Machine-learning estimates, not calculations

{"compound": "GaAs", "system": "complex of a Ti atom occupying a Ga lattice site and a Ca atom occupying a Ga lattice site", "method": "estimated DFT-HSE06", "remark": "shallow levels aren't counted", "charge-state transition level (0/−) referenced to the VBM [eV]": 1.02}
{"compound": "bixbyite Sc2O3", "system": "complex of interstitial Co and an As atom occupying an O lattice site", "method": "estimated DFT-HSE06", "remark": "shallow levels aren't counted", "charge-state transition level (+/0) referenced to the VBM [eV]": 3.29}
{"compound": "beta-Ga2O3", "system": "complex of interstitial Li and a Si atom occupying a Ga lattice site", "method": "ML-DFT-HSE06", "pairing energy (positive = bound) for Si_Ga⁺ + Li_i⁺ ⇌ (Si_Ga-Li_i)²⁺ [eV]": -0.36}
{"compound": "C", "space_group": "Fd-3m", "system": "Al on C's site next to Bi on C's site", "method": "estimated DFT-HSE06", "remark": "shallow levels aren't counted", "charge-state transition level (+/0) under the CBM [eV]": 3.65}